Neither calculated nor measured, every value below is a machine-learned model's estimate of what the named method would find. Some random noise has been added.

With ML-predicted r²SCAN, the work of separation for the Zr(0001)/Ti-terminated TiB₂(0001) stack with 1.9 atoms of N per square nanometre between the layers (remark: not checked against measurements) is 4.08 J m-2.
Q: What is the ML-predicted r2SCAN+rVV10 film-substrate work of separation (including relaxation, with the impurity remaining on the surface where it is more stable) for TaB(111) covered first with Cr at an areal density of 9.8 nm^-2 and then with RuAl(110) (remark: this method has passed no lab check, and failed one on pairs that react)? A: 4.3 J m-2.
The ML-predicted r²SCAN data give the relaxed interfacial work of separation for In(101) on Ti-terminated Ti₅Si₃(0001) with B at 0.75 monolayer coverage where the two meet (remark: not checked against measurements) as about 1.5 J m-2.
Within ML-predicted r²SCAN, the relaxed adhesion energy (work per area to split the interface, minimized over which surface keeps the impurity) for the Ir(001)/LaAlO₃(112̄0) interface after the addition of an amount of O equivalent to 0.38 ML (remark: not checked against measurements) comes to 1.5 J m-2.
The short answer is that the ML-predicted r2SCAN+rVV10 relaxed film-substrate work of separation for Pt(001) on HfSiO₄(100) with 1.4e15 B atoms per square centimetre between them (remark: this method failed a lab check: a work of adhesion's change between two substrates) is 1.7 J m-2.
